Surrogate-model predictions

β-gallium sesquioxide, iron-on-gallium substitution next to the fluorine interstitial
functional: surrogate HSE06
remark: shallow levels aren't counted
(-1/-2) CTL above the VBM: 4.06 eV